Task: estimate the ML-DFT (r2SCAN) result for Rh$_{2}$ZnGa in P4/mmm.
Answer: imaginary part of the interband dielectric function at 0.75 eV 16.0